Surrogate-model predictions

| formula | functional | remark | work of separation per unit area [J m-2] |
|---|---|---|---|
| orthorhombic ThSe2(101)/cubic Ag2MoO4(111) stack | surrogate r2SCAN+rVV10 | - | 1 |
| orthorhombic CoB(001)/orthorhombic KAuO2(011) stack | surrogate r2SCAN+rVV10 | this method failed a lab check: work of separation | 1.3 |
| P-3m1 SrMg2N2(0001) on P63mc InN(0001)B | surrogate r2SCAN+rVV10 | - | 2.3 |
| orthorhombic Cu3Sn(100)/rhombohedral PtCoO2(0001) stack | surrogate r2SCAN+rVV10 | - | 5 |